As30Sb10Se60 glass (at.%) / an ML model of a learned potential / volumetric mass density: 4.47 g/cc
(TeO2)0.857(Al2O3)0.143 glass / an ML model of a learned potential / volumetric mass density: 4.32 g/cc
Ta0.57Si0.35La0.08O1.775N0.313 glass / an ML model of a learned potential / volumetric mass density: 5.65 g/cc
Si0.54Ta0.28Sr0.18O1.149N0.541 glass / an ML model of a learned potential / volumetric mass density: 4.64 g/cc
Ge10As82Sb8 glass / an ML model of a learned potential / volumetric mass density: 4.80 g/cc
amorphous Al47Se39Y14 oxide / an ML model of a learned potential / volumetric mass density: 3.59 g/cc
(Sc2O3)0.446(Al2O3)0.339(SiO2)0.214 glass / an ML model of a learned potential / volumetric mass density: 3.33 g/cc
(SiO2)0.518(Y2O3)0.205(MgO)0.277 glass / an ML model of a learned potential / volumetric mass density: 3.61 g/cc
(Y2O3)0.235(SiO2)0.432(SrO)0.235(TiO2)0.099 glass / an ML model of a learned potential / volumetric mass density: 4.03 g/cc
amorphous Si70Y21La9 oxynitride with 5% N / an ML model of a learned potential / volumetric mass density: 3.31 g/cc
Ge28Si34Se27S11 glass / an ML model of a learned potential / volumetric mass density: 3.64 g/cc
amorphous Si48Sr46Ta6 oxynitride with 18% N / an ML model of a learned potential / volumetric mass density: 3.94 g/cc
As65Te35 glass / an ML model of a learned potential / volumetric mass density: 5.14 g/cc
Si0.66Y0.26Al0.08O1.093N0.491 glass / an ML model of a learned potential / volumetric mass density: 3.39 g/cc
(TiO2)0.463(Ga2O3)0.22(SrO)0.317 glass / an ML model of a learned potential / volumetric mass density: 4.34 g/cc
Ge8As59Se33 glass / an ML model of a learned potential / volumetric mass density: 4.37 g/cc